Learned estimates of DFT results for real and hypothetical materials (not calculations):

Au(001)/lithium niobate-type LiNbO$_3$(11−20) | ML-r2SCAN+rVV10 with HSE06 band edges | electron barrier: 1.1 eV
Ni$_3$Be–ZrO$_2$ interface | ML-r²SCAN (remark: a learned potential made the glass) | unrelaxed work of separation: 2.4 J/m²
Hg2S3 (I41md), neutral Hg vacancy, Hg-rich | ML-r2SCAN+rVV10 | formation energy: 1.2 eV
Ag$_3$Be$_3$AlGeTe$_8$ (#2) | ML-r2SCAN+rVV10 | bulk modulus: 48 GPa
glassy Ga$_8$Ge$_{17}$Se$_{47}$S$_{28}$ | ML-r2SCAN+rVV10 (remark: a learned potential made the glass) | density: 3.7 g/cm³
melt-quenched amorphous Cu$_{69}$La$_{31}$ | ML-r²SCAN (remark: a learned potential made the glass) | formation energy: -0.1 eV/atom
CdTe$_{0.125}$Se$_{0.875}$–In$_{0.5}$Al$_{0.125}$Ga$_{0.375}$As$_{0.125}$Sb$_{0.875}$ heterointerface grown on ZnTe(001) | ML-HSE06 + SOC (remark: this method failed a lab check) | electron barrier from the first layer into the second: 0.5 eV
Sr$_3$MnNb$_2$O$_9$ (#143) | ML-HSE06 | electronic permittivity: 4.3
Sb$_2$Ge$_3$O$_9$ (#148) | ML-r2SCAN+rVV10 (remark: without LO-TO splitting) | highest zone-center phonon: 860 cm⁻¹
Lu$_9$Sc$_6$Ti$_2$Al$_4$ (#157) | ML-r²SCAN | shear modulus: 42 GPa
FeGa$_3$(001)/BaZrO$_3$(100) stack | ML-r2SCAN+rVV10 with HSE06 band edges | valence offset (film less substrate): 2.8 eV
In0.625Al0.375As0.9375P0.0625/GaAs0.6875P0.3125 on In0.75Al0.25As(001) | ML-HSE06 + SOC (remark: this method failed a lab check) | electron barrier from the first layer into the second: -0.1 eV
melt-quenched amorphous Fe$_{51}$Al$_{49}$ | ML-r²SCAN (remark: a learned potential made the glass; the modulus is about 15% above a fully relaxed glass's) | Young's modulus: 129 GPa
Mg4Zr5Nb14Tc14Mo7 (Cmmm) | ML-r²SCAN | phonon-limited resistivity at 300 K: 24 μΩ cm
TaRu on an In$_2$AsP(110) substrate | ML-r2SCAN with HSE06 band edges (remark: this method failed a lab check) | electron barrier: -0.1 eV
CeCoAs2 (Cmcm) | ML-r²SCAN | shear modulus: 55 GPa
Ba$_2$CaSb$_2$ (#72) | ML-r2SCAN+rVV10 | bulk modulus: 30 GPa
NiAl(110)/zircon-type YPO$_4$(100) | ML-r2SCAN+rVV10 (remark: this method failed a lab check) | work of separation: 0.7 J/m²
Hf6CoZn5 (Immm) | ML-r²SCAN | formation energy: -0.2 eV per atom
BiTaO$_4$(010)/La$_4$O$_4$Se$_3$(100) stack | ML-r2SCAN+rVV10 with HSE06 band edges | valence offset (film less substrate): -1.5 eV
HoCoGa (#62), neutral cobalt vacancy (V$_{\mathrm{Co}}$), at the Co-rich extreme | ML-r²SCAN | formation energy: 0.7 eV
Rb$_2$SnSi$_3$O$_9$ (#176), Si/Sn site exchange, charge: 0 | ML-r²SCAN | energy to exchange two nearby atoms: 2.6 eV
amorphous SiO2/HfO2 with an oxide layer of 50% La and 50% Sr | ML-r²SCAN (remark: a learned potential made the glass; this method failed a lab check; the HfO2 is largely crystalline) | threshold shift: -0.96 V
glassy 58TiO$_2$·18.3Ta$_2$O$_5$·17.8SiO$_2$·5.9BaO | ML-r2SCAN+rVV10 (remark: a learned potential made the glass) | Young's modulus: 92 GPa
TlZnMoF$_6$ (#220) | ML-r2SCAN+U | formation energy: -2.5 eV per atom
IrCuZn$_2$ (#59), (001)-oriented surface | an ML model of the study of adsorption in HSE06+D4 (starting from r2SCAN's structures) | adsorption energy of H by HSE06+D4: -0.6 eV
CsY$_2$Ag$_3$Te$_5$ (#63), (130)-oriented surface, from the bulk band edges | ML-r²SCAN | ionization energy: 4.4 eV
Au(001)/rock salt-type LiF(001) | ML-r2SCAN+rVV10 with HSE06 band edges | electron barrier: 6.5 eV
Ti$_3$Au on a SiGe(100) substrate | ML-r2SCAN with HSE06 band edges (remark: this method failed a lab check) | electron barrier: 0.5 eV
ScF3 (Immm), (001) surface | ML-r²SCAN | ionization energy: 10.2 eV
ScNi on α-Ga2O3(11-20) | ML-r2SCAN with HSE06 band edges (remark: this method failed a lab check) | electron barrier: 0.2 eV
glassy As$_{11}$Sb$_{28}$Se$_{61}$ | ML-r2SCAN+rVV10 (remark: a learned potential made the glass) | formation energy: -0.1 eV/atom